At the ML-r²SCAN level, a-As7S86Ga7 (remark: a learned potential made the glass) shows a static dielectric constant ε0 of 6.08.